Properties predicted by machine learning for known or invented materials (not calculations).

- NdTaO4 in C2/c: ML-r²SCAN (remark: 4f levels left out) estimated ∂Eg/∂(ln V) 0.4 eV
- Ba7Ta3O15 in P1: ML-r²SCAN estimated ∂Eg/∂(ln V) 0.2 eV
- C24H38Cu4F6N4O4 in P-1: ML-r²SCAN+rVV10 estimated ∂Eg/∂(ln V) 0.2 eV
- MgTi2S5 in Cmcm: ML-r²SCAN estimated ∂Eg/∂(ln V) 2.0 eV
- VAsO4F in P2/c, monoclinic: ML-r²SCAN+U estimated ∂Eg/∂(ln V) 1.0 eV
- V3SbSe9 in Cc, monoclinic: ML-r²SCAN estimated ∂Eg/∂(ln V) 1.3 eV
- BiMoF6 in R-3, rhombohedral: ML-r²SCAN+U estimated ∂Eg/∂(ln V) -0.1 eV
- NaHfBiO4 in P-3, trigonal: ML-r²SCAN+rVV10 estimated ∂Eg/∂(ln V) 1.0 eV
- LaIn3(BO3)4 in R32: ML-r²SCAN estimated ∂Eg/∂(ln V) -8.0 eV
- PSiO4F in P-1, triclinic: ML-r²SCAN estimated ∂Eg/∂(ln V) -5.7 eV
- AuInSnSe3 in Cmcm, orthorhombic: ML-r²SCAN+rVV10 estimated ∂Eg/∂(ln V) 4.5 eV
- FeOS in P21/c: ML-r²SCAN estimated ∂Eg/∂(ln V) 1.0 eV
- K3ZnO4 in P-1, triclinic: ML-r²SCAN+U estimated ∂Eg/∂(ln V) -0.3 eV
- Sr3ZrGe2O9 in C2/m: ML-r²SCAN estimated ∂Eg/∂(ln V) -9.8 eV
- SrAg2F4 in I4_1/a, tetragonal: ML-r²SCAN estimated ∂Eg/∂(ln V) 0.6 eV
- KCoMo2O8 in I-4m2, tetragonal: ML-r²SCAN estimated ∂Eg/∂(ln V) 0.0 eV
- CaAl4S7 in Pmn2_1, orthorhombic: ML-r²SCAN estimated ∂Eg/∂(ln V) 2.2 eV
- LiZnBe2AlS5 in Cmc21: ML-r²SCAN+rVV10 estimated ∂Eg/∂(ln V) 2.0 eV
- ordered CuTe0.5S1.5 in Cmc2_1, orthorhombic: ML-r²SCAN+rVV10 estimated ∂Eg/∂(ln V) 1.0 eV
- PtAlTaO6 in P4_2nm, tetragonal: ML-r²SCAN estimated ∂Eg/∂(ln V) -2.3 eV
- SrCa2Mn3F16 in Fdd2: ML-r²SCAN+U estimated ∂Eg/∂(ln V) 0.7 eV
- Ba5PH15C6O9 in Pmn21: ML-r²SCAN+rVV10 estimated ∂Eg/∂(ln V) -0.5 eV
- Ge13H20O2 in Cc, monoclinic: ML-r²SCAN+rVV10 estimated ∂Eg/∂(ln V) 0.8 eV